Calculated results with some random noise added

We ran approximate r²SCAN on migration of the Bi_Ge–v_Ge pair in germanium (charge state -2, unpaired electrons: 1) (remark: At the lowest form or the saddle a carrier is only weakly bound, and spreads over much of the supercell; The program warned of excitonic_instability at the lowest form or on the highest hop, so an electronic state may not be the lowest) and found that its 3D migration barrier is 1.47 eV.